The numbers that follow are not calculations or measurements: all are machine-learned estimates of what the specified method would give. Some random noise has been added.

If ML-HSE06 is used for the Cr interstitial added to a complex of one vacancy and three Zn on adjoining lattice sites in silicon, the resulting trapping energy (energy released when the neutral cluster binds one more neutral interstitial) is about 2.3 eV.
For Mo at a site normally held by Ge and Sr on the Ge sublattice side by side in germanium (remark: all defects neutral), the binding energy expected from ML-HSE06 is 1.81 eV.
For the Ta-on-Si substitution next to a single S atom replacing Ge in SiGe (F-43m) (remark: all defects neutral), we find the ML-HSE06 pair binding energy to be 1.6 eV.
Q: What is the ML-HSE06 capture energy (drop in energy on adding one neutral interstitial to the neutral cluster) for a vacancy with three In on neighbouring lattice sites in silicon after capturing an extra Ta atom between lattice sites? A: 1.2 eV.
In ML-HSE06, the stepwise interstitial binding energy associated with vanadium at an interstitial site bound to a vacancy with one In on neighbouring lattice sites in germanium (remark: all defects neutral) is 2.6 eV.
The ML-HSE06 result for the vacancy-dopant cluster binding energy (amount by which the neutral cluster lies below all its isolated neutral parts) of a single Sn4V defect in silicon is 3.36 eV.
